Calculated results with some random noise added

## HfO2 [P21/c], Zr hopping via vacancies, monoclinic, on Hf's site, paired with a vacancy of Hf, charge -4
approximate r2SCAN results
migration energy (along [0 0 1]): 3.51 eV

## monoclinic Ga2O3, In_Ga substitutional defect and Be at a site normally held by Ga side by side
approximate HSE06 results
charge-conserving binding energy for Be_Ga(0) + In_Ga(0) → Be_Ga–In_Ga(0): 0.01 eV

## wurtzite AlN [P63mc], substitutional Ga on the Al site directly beside H at an interstitial site
approximate HSE06 results
stabilization energy of the pair in Ga_Al(0) + H_i(+1) → Ga_Al–H_i(+1): 0.21 eV

## diamond cubic Si [Fd-3m], S on Si's site next to interstitial O
approximate HSE06 results
energy lowering upon pairing, S_Si(+2) + O_i(0) → S_Si–O_i(+2): 0.14 eV

## 4H-SiC, P_C-H_i complex
approximate HSE06 results
location of ε(+2/0) above the valence band edge: 1.04 eV